These calculated values have been blurred a little, so none is exact.

For interstitial H next to interstitial H in 3C-SiC (F-43m), the charge-state transition level (2+/0) referenced to the VBM expected from approximate DFT-HSE06 is 1.18 eV.
For Be incorporated on Al or Ga sites at the Al0.25Ga0.75As/GaAs(001) heterojunction interface (1.56×10¹⁴ per cm²), the energy for Ga-site substitution in the Al0.25Ga0.75As interior with respect to the main interfacial site at the approximate DFT-r2SCAN level of theory is about 0.1 eV.
The short answer is that the approximate DFT-HSE06 pair binding energy for EF at the VBM (isolated defects minus complex) for a vacancy of Cd next to a vacancy of Te in zinc-blende CdTe (F-43m) is about 0.66 eV.
Entry for a Σ19(331) grain boundary in Cu with substitutional Si at the tight site: approximate r2SCAN (Ansatz, relaxing) GB segregation energy E_seg per defect = about 0.20 eV.
For the (Sn_Ga + Ga_As) complex in zinc-blende gallium arsenide (remark: Ga_As–Sn_Ga(0) can rearrange into a lower defect), we find the approximate DFT-r2SCAN pair binding energy for Ga_As^{-} + Sn_Ga^{+} -> (Ga_As–Sn_Ga)^{0} (isolated defects minus complex) to be 0.81 eV.
Turning to a tetragonal HfO2(001)/LiCl(100) junction, the approximate r2SCAN+rVV10 with HSE06 band edges VBO (film − the substrate) amounts to about 0.20 eV.
With exchange and correlation described by approximate DFT-r2SCAN, the charge-state transition level (-/2-) referenced to the VBM for the (Hf_Y + F_O) complex in cubic yttrium oxide (#206) is 4.92 eV.
Approximate r2SCAN with hybrid band edges | an a-Ta0.6Ga0.4O2.1/Si gate stack (remark: a learned potential made the glass; this method failed its lab check) | VBO (semiconductor − the insulator) | 4.80 eV
For Cd(0001) in contact with ZnO(10−10) (remark: this method failed a lab check: a work of adhesion's change between two substrates), the interface separation energy expected from approximate r2SCAN+rVV10 is 0.88 J m-2.
Next is Al on C's site next to Sn on C's site in C (Fd-3m), where approximate DFT-HSE06 puts the pair binding energy for neutral pair from neutral constituents (isolated defects minus complex) at 1.13 eV.
If you need the E(solute at interface) − E(solute in bulk Si0.75Ge0.25) for Mg substituting for Ge or Si at the Si/Si0.75Ge0.25(001) interface (1.66×10¹⁴ per cm²) (remark: the alloy is an ordered stand-in), approximate DFT-r2SCAN gives -0.09 eV.
For a system consisting of the (Si_As + Ga_As) complex in cubic gallium arsenide, the approximate DFT-HSE06 charge-state transition level (-/2-) referenced to the VBM is 0.7 eV.
